Estimates, from a fitted model

Columns: ML-estimated Vickers hardness H_V [GPa]; ML-estimated thermal conductivity [W/(m K)]; ML-estimated volume per atom [Å³ per atom]; ML-estimated characteristic Debye temperature [K]; ML-estimated linear thermal expansion coefficient [10⁻⁶ K⁻¹]
Sr3PF3, 3.71, 2.35, 22, 352, 16.4
Gd$_2$Zn$_3$S$_3$O$_{11}$, 4.65, 1.63, 13.7, 349, 11.3
Rh$_{21}$Fe$_2$B$_6$, 6.8, 11.7, 12.2, 375, 10.0
Na$_2$In$_3$CuSe$_6$, 1.34, 1.03, 27, 190, 16.3
Fe2NiB4, 14.4, 20.0, 7.8, 732, 10.3
pyrochlore Gd$_2$Mn$_2$O$_7$, 13.2, 4.12, 11.3, 528, 7.7
Zr$_2$N, 10.6, 27.8, 16.0, 417, 6.8
S$_{0.9854}$I$_{0.0146}$, 0.51, 1.89, 26, 181, 33.7
NbNi$_2$ (Fd$\bar{3}$m, No. 227), 6.3, 33.1, 13.0, 407, 9.5
Gd6Mg3AgTmGe7, 4.01, 4.50, 22, 297, 13.3
Ga3Ni7Pt3, 2.86, 26.1, 12.5, 344, 12.6
ScNi3B0.89N0.11, 9.9, 20.2, 11.3, 437, 10.7
Mg$_2$MnB$_2$Ir$_5$, 9.6, 23.8, 13.0, 333, 9.2
V$_2$FeGe, 8.2, 14.7, 12.9, 500, 11.2
Dy2Fe2C3, 9.0, 4.68, 13.4, 391, 9.2
BaSiIn, 3.02, 8.2, 30, 235, 13.8
In$_5$Fe$_3$O$_{12}$, 8.6, 8.9, 12.0, 464, 8.4
CrVNi, 5.1, 13.9, 12.3, 450, 11.0
TiCo$_{12}$, 3.64, 35.4, 11.5, 438, 11.9
LaRhNi, 4.70, 13.7, 17.9, 222, 12.3
MnAg$_3$ (I4/mmm, No. 139), 1.49, 60, 17.0, 237, 18.5
CaPb$_6$, 0.498, 20.1, 30, 115, 23.0
K$_{0.97}$Li$_{0.03}$I, 0.092, 1.73, 43, 130, 41.8
ErZrB$_4$, 15.8, 67, 10.9, 763, 7.0